Please note that all values here are machine-learned estimates of the indicated method's results, not actual calculations or measurements. Some random noise has been added.

For the association energy (energy released on pairing, with all species neutral) of the nearest-neighbour configuration of Mn occupying one Si site and a vacant C site in 4H-SiC, surrogate HSE06 yields 2.8 eV.
The surrogate HSE06 binding energy (separated minus paired, all defects neutral) for an interstitial Zn atom as a nearest neighbour of the As-on-O substitution in anatase TiO2 is 1.8 eV.
The surrogate HSE06 data give the pairing energy (isolated neutral defects minus neutral pair, positive if bound) for one Te atom in place of a host O atom paired with interstitial Ti at nearest-neighbour distance in θ-Al2O3 as about 0.4 eV.
For the nearest-neighbour pair of substitutional P on the C site and the O_i defect in 4H-SiC, surrogate HSE06 gives the binding energy (neutral pair relative to its separate neutral parts, positive if bound) as 2.3 eV.
